Learned estimates of DFT results for known or invented materials (not first-principles results).

rhombohedral Cs₂NaAl₃F₁₂ [R3̄m] was studied in ML-r²SCAN + spin-orbit coupling, where its r²SCAN energy gap with spin-orbit interaction equals 8.09 eV. Al18H20I2O14Se2 [P-1] was studied in ML-r²SCAN + spin-orbit coupling, where its r²SCAN energy gap with spin-orbit interaction equals 3.99 eV. Within ML-r²SCAN + spin-orbit coupling, tetragonal BaAlSe₂F [P4/nmm] is found to have a r²SCAN energy gap with spin-orbit interaction of 1.86 eV. rhombohedral KBi₅Ru₃CO₁₄ [R3m] was studied in ML-r²SCAN + spin-orbit coupling, where its r²SCAN energy gap with spin-orbit interaction equals 0.43 eV. orthorhombic CsLi₂F₃ [Immm] was studied in ML-r²SCAN + spin-orbit coupling, where its r²SCAN energy gap with spin-orbit interaction equals 7.58 eV. monoclinic C₁₂H₉ClOCr₂ [P2₁] was studied in ML-r²SCAN + spin-orbit coupling, where its r²SCAN energy gap with spin-orbit interaction equals 2.18 eV. Within ML-r²SCAN + spin-orbit coupling, Rb10Ce2Rh10Pb3O30 [C2/m] is found to have a r²SCAN energy gap with spin-orbit interaction of 0.92 eV. Within ML-r²SCAN + spin-orbit coupling, SrZnU2O8 [R-3m] is found to have a r²SCAN energy gap with spin-orbit interaction of 1.99 eV.